# Surrogate-model predictions for real and hypothetical materials

When MgCa2Si2O7 (P2_1/c) is calculated with ML-r2SCAN meta-GGA, the low-frequency dielectric constant is 10.0. We ran ML-r2SCAN+rVV10 on amorphous 68.1Ta2O5·31.9SrO (remark: a learned potential made the glass) and found that its energy of formation from the elements is -3.12 eV atom⁻¹. When V5Y3Eu2O15 (P6_3cm) is calculated with ML-r2SCAN+U, the Drude plasma energy ħΩ_p is 0.27 eV. When FeZr3 (I-42m) is calculated with ML-r2SCAN meta-GGA, the Drude plasma energy ħΩ_p is 1.62 eV. When a Hf3Au/amorphous ZrO2 gate stack is calculated with ML-r2SCAN meta-GGA (remark: a learned potential made the glass), the unrelaxed work of separation is 4.03 J/m^2. We ran an ML model of a learned potential on amorphous Ga20As47Te12Se21 and found that its density (d) is 4.80 g cm⁻³. We ran ML-r2SCAN and r2SCAN+rVV10 on MgY2S4 (Cmc2_1) and found that its ion-clamped dielectric constant is 5.94. When In0.9375Ga0.0625P/In0.875Ga0.125P on GaSb(001) is calculated with ML-HSE06 with spin–orbit coupling (remark: this method failed a lab check), the conduction band discontinuity ΔEc (positive if higher in the second layer) is 0.02 eV. When Rb2MgSi5SnP4 (R3) is calculated with ML-r2SCAN+rVV10, the electron band mass is 0.48 m_e. When the InP0.625As0.375/In0.3125Al0.4375Ga0.25As interface, strained to In0.25Ga0.75As (001) is calculated with ML-HSE06 with spin–orbit coupling (remark: this method failed a lab check), the valence band discontinuity ΔEv (positive if higher in the first layer) is 0.10 eV. We ran ML-r2SCAN and r2SCAN+rVV10 on HfInSbS5 (Cm) and found that its ion-clamped dielectric constant is 8.3. We ran ML-r2SCAN meta-GGA on Au2Be2Sm (P4/nmm) and found that its room-temperature resistivity is 31.2 μΩ·cm. We ran ML-HSE06 hybrid DFT on KTaOCl4 (C2) and found that its ion-clamped dielectric constant is 3.14. We ran ML-r2SCAN+rVV10 with HSE06 band edges on the AlP(110)/ErAuSn(110) heterojunction (remark: 4f levels left out) and found that its valence band discontinuity ΔEv (positive if higher in the film) is -1.65 eV. When As_{Te} in InMgAsTe (R3m) is calculated with ML-HSE06 hybrid DFT (remark: further charges may be stable), the transition level ε(−/0) measured from the VBM is 0.09 eV. We ran ML-HSE06 hybrid DFT on amorphous 67SiO2·24.9MgO·8.1Ta2O5 (remark: a learned potential made the glass) and found that its predicted Eg (with band tails) is 5.15 eV.